Estimated by a model fitted to DFT

We ran ML-predicted HSE06 on a Mg dopant on an In site next to an As dopant on an In site in indium phosphide and found that its pair binding energy (positive = bound) for E_F = E_v + E_g/2 is 0.55 eV.
When a Be interstitial defect next to a vacant O site in rutile (titanium dioxide) is calculated with surrogate HSE06, the pair binding energy (positive = bound) for neutral pair from neutral constituents is 0.39 eV.